Task: estimate the ML-r2SCAN+rVV10 with HSE06 band edges result for Pd2Si(11-21) on ZnSnF6(01-12) (remark: this method failed a lab check).
Answer: n-type barrier height 0.56 eV

Q: What does ML-r2SCAN+rVV10 with HSE06 band edges give for P4/mmm FePt(001) on Fd-3m C(110) (remark: this method failed a lab check)?
A: The n-type barrier height is 4.30 eV.

Q: What does ML-r2SCAN+rVV10 with HSE06 band edges give for Ag2F(01-11) on MgTe2(110), coincidence cell 2 (remark: this method failed a lab check)?
A: The n-type barrier height is 1.08 eV.

Q: What does ML-r2SCAN+rVV10 with HSE06 band edges give for TiW(110) [bcc (110)] on InGaZnO4(11-20) (remark: this method failed a lab check)?
A: The n-type barrier height is -0.20 eV.

Q: What does ML-r2SCAN+rVV10 with HSE06 band edges give for Ir(111) on La2O2Se(0001) (remark: this method failed a lab check)?
A: The n-type barrier height is 2.00 eV.

Task: estimate the ML-r2SCAN+rVV10 with HSE06 band edges result for monoclinic MoO2(10-1) on Ca2Nb2O7(110) (remark: this method failed a lab check).
Answer: n-type barrier height 1.13 eV

Q: What does ML-r2SCAN+rVV10 with HSE06 band edges give for Pmmn Cu3Al(100) on Fm-3m RbI(100) (remark: this method failed a lab check)?
A: The n-type barrier height is 2.28 eV.

Q: What does ML-r2SCAN+rVV10 with HSE06 band edges give for Cu(111) on ScF3(100) (remark: this method failed a lab check)?
A: The n-type barrier height is 1.91 eV.